Properties predicted by machine learning (not simulated directly).

Calculations on AuPd9Ta2 (P4/mmm) with ML-DFT-r2SCAN yield a plasma energy of 2.97 eV.
With ML-DFT-r2SCAN, we obtain for Zr5SrRa4O15 (R-3m) a valence-band hole effective mass of 2.43 m₀.
With ML-r2SCAN+rVV10, we obtain for SnO monolayer/Cu(111) a work of separation without relaxation of 1.25 J/m2.
Calculations on Sn5Mn12La8Ge15 (R-3m) with ML-DFT-r2SCAN yield a formation energy from the elements of -0.54 eV atom⁻¹.